Compound, Space group, Functional, Remark, Result
TiFe₄Zn(111) surface, "F4̄3m, #216", ML-r2SCAN, -, electron work function 4.23 eV
amorphous La₀.₄₉Al₀.₃Si₀.₂₁O₁.₆₀₅, -, ML-HSE06, a learned potential made the glass, predicted band gap Eg including band-tail states 5.42 eV
CoPdGe(100) surface, "P4/nmm, #129", ML-r2SCAN, -, surface energy 1.42 J/m^2
tugtupite (Na₄BeAlSi₄O₁₂Cl), -, ML-HSE06, -, electronic contribution to the dielectric constant 2.22
Fe₂PdAs₂, "C2/m, #12", ML-HSE06, -, predicted Eg 0.00 eV
Cd(0001) bonded to Na₂O(110), -, ML-r²SCAN+rVV10, this method failed a lab check, interfacial work of separation 0.85 J/m^2
Sc2Pt on α-Ga2O3(0001), -, ML-r2SCAN, -, interface energy -5.08 J/m^2
ScTaO₄(010) surface, "P2/c, #13", ML-r2SCAN, -, surface energy 1.03 J/m^2